Machine-learning estimates, not calculations

With estimated r²SCAN+rVV10, we obtain for PrH2(110) on top of Hf3AlN(010) an interface separation energy of 1.97 J/m².
Calculations on Sn(110) on top of Bi2Se3(0001) with estimated r²SCAN+rVV10 (remark: this method failed a lab check: work of separation) yield an interface separation energy of 0.37 J/m².
Calculations on Fm-3m Cu(100) on Cmcm Gd3NbO7(010) with estimated r²SCAN+rVV10 (remark: this method failed a lab check: work of separation) yield an interface separation energy of 0.89 J/m².
With estimated r²SCAN+rVV10, we obtain for TeO2(110) on top of AgCuS(001) an interface separation energy of 0.8 J/m².
With estimated r²SCAN+rVV10, we obtain for Pt6Si5(001) on top of Re(10-10) an interface separation energy of 4.61 J/m².
With estimated r²SCAN+rVV10, we obtain for In(101) on top of bcc W(100) an interface separation energy of 3.56 J/m².
With estimated r²SCAN+rVV10, we obtain for P4/mbm Nb3Si2(100) on C2/c Y2GeO5(10-1) (remark: this method failed a lab check: work of separation) an interface separation energy of 1.96 J/m².
With estimated r²SCAN+rVV10, we obtain for ZnSe2(110) on top of RbCaF3(110) an interface separation energy of 0.88 J/m².
With estimated r²SCAN+rVV10, we obtain for P6/mmm ZrB2(10-11) on Fm-3m Na2S(111) (remark: this method failed a lab check: work of separation) an interface separation energy of 0.59 J/m².
Calculations on P6/mmm TiB2(0001) on Cmcm Gd3NbO7(111) with estimated r²SCAN+rVV10 (remark: this method failed a lab check: work of separation) yield an interface separation energy of 2.92 J/m².
With estimated r²SCAN+rVV10, we obtain for Fm-3m Pt(110) on P4/nmm ZrSiS(001) an interface separation energy of 2.03 J/m².
With estimated r²SCAN+rVV10, we obtain for Sr2Ru3O10(10-1) on top of Sr3Ti2O7(001) (remark: this method failed a lab check: work of separation) an interface separation energy of 0.93 J/m².
With estimated r²SCAN+rVV10, we obtain for Pnma GeSe(100) on F-43m ThNiSn(110) an interface separation energy of 1.26 J/m².
Calculations on ScAl3(110) on top of BaTiF6(01-12) with estimated r²SCAN+rVV10 (remark: this method failed a lab check: work of separation) yield an interface separation energy of 0.94 J/m².
With estimated r²SCAN+rVV10, we obtain for Fm-3m TiN(100) on I41md NbP(101) an interface separation energy of 1.39 J/m².
With estimated r²SCAN+rVV10, we obtain for TaAs(103) on top of Dy2O3(110) (remark: this method failed a lab check: work of separation) an interface separation energy of 1.13 J/m².
With estimated r²SCAN+rVV10, we obtain for P-3m1 La2O3(0001) on Cmcm DyCl3(021) an interface separation energy of 0.47 J/m².
Calculations on Au(100) on top of TeO3(11-20) with estimated r²SCAN+rVV10 (remark: this method failed a lab check: work of separation) yield an interface separation energy of 1.57 J/m².
With estimated r²SCAN+rVV10, we obtain for P6/mmm LaCu2(10-10) on Cmcm ZrSi2(001) an interface separation energy of 3.2 J/m².
Calculations on CuMnAs(100) on top of Ba2ZnN2(101) with estimated r²SCAN+rVV10 (remark: this method failed a lab check: work of separation) yield an interface separation energy of 0.66 J/m².
Calculations on Pm-3m HoTl(100) on R-3m Bi3Se4(0001) with estimated r²SCAN+rVV10 yield an interface separation energy of 2.91 J/m².
Calculations on Ta(110) on Al2SiO5(001) (andalusite type) with estimated r²SCAN+rVV10 (remark: this method failed a lab check: a work of adhesion's change between two substrates) yield a work of interfacial separation per unit area of 1.61 J/m².
With estimated r²SCAN+rVV10, we obtain for Tb(10-11) on top of ZrRu(110) an interface separation energy of 3.06 J/m².
Calculations on Na(100) on top of TiGa3(112) with estimated r²SCAN+rVV10 yield an interface separation energy of 0.96 J/m².